Sc4Ca3O9 [P1]
functional: ML-DFT-r2SCAN
shear elastic modulus: 79 GPa

melt-quenched amorphous Mg–Sc–O (44.5 at.% Mg, 4.4 at.% Sc and 51.1 at.% O)
functional: ML-DFT-r2SCAN
remark: a learned potential made the glass
estimated energy gap including band tails: 3.38 eV